Estimates, from a fitted model

ML-estimated Debye temperature [K]:
Ta0.8B0.2 is 350
C6Cl3O2 is 210
Sc3GaS6 is 380
Ca2BaAs2 is 250
Pd17S15 is 300
Ba0.68Eu0.32Pb3 is 130
LiInMoO5 is 370
SrEuMg2MnSb4 is 210